Estimates for ideal, clean interfaces

With ML-predicted r2SCAN+rVV10, we obtain for a film of trigonal Ti6O(10-10) on cubic Mo3Ge(100) a W_sep of 4.86 J/m^2.